formula & space group & theory & remark & predicted band gap E$_g$ [eV] \\
\hline
Ra2CrWO6 & P2/m & ML-DFT-r2SCAN & - & 0.1 \\
Y$_4$AlGe & I422 & ML-DFT-r2SCAN & - & 0.0 \\
W$_2$Au$_3$P$_5$ & P2$_1$/m & ML-DFT-r2SCAN & - & 0.0 \\
C6H13O3PSe & Cc & ML-r2SCAN+rVV10 & - & 4.5 \\
SmGa$_4$IrRu & I$\bar{4}$ & ML-DFT-r2SCAN & 4f levels left out & 0.0 \\
YSc5Rh6 & Cmmm & ML-DFT-r2SCAN & - & 0.0 \\
RbTlIn$_2$Se$_4$ & P4/nbm & ML-r2SCAN+rVV10 & - & 1.8 \\
Ba$_7$SrZn$_4$Sb$_8$ & Cmc2$_1$ & ML-r2SCAN+rVV10 & - & 0.4 \\
Zr$_5$Rh$_6$In & Immm & ML-DFT-r2SCAN & - & 0.0 \\
CaAuBi & P63mc & ML-r2SCAN+rVV10 & - & 0.0 \\
triclinic GdBr₄Cl & P1̄ & ML-r2SCAN+U+rVV10 & - & 2.1 \\
Ba$_4$Y$_2$HfTh$_2$N$_6$ & P$\bar{4}$m2 & ML-r2SCAN+U & - & 0.0 \\